Surrogate-model predictions

crystal; functional; remark; W_sep [J m-2]
P6_3/mmc Sr (0001) with a Fm-3m Co (111) overlayer; estimated r2SCAN+rVV10; -; 2.2
Immm Nb3B4 (001) with a R-3m Sb (0001) overlayer; estimated r2SCAN+rVV10; -; 2.37
P6_322 Ni3N (11-21) with a P4/mmm NbRu (111) overlayer; estimated r2SCAN+rVV10; -; 4.34
Pm-3m VIr3(100) on P63mc GaN(11-20); estimated r2SCAN+rVV10; this method failed a lab check: work of separation; 4.16